Neural-network predictions (not first-principles results):

crystal; space group; theory; average electron effective mass [mₑ]
Pr(HSnO2)3; R3m; ML-r2SCAN; 0.7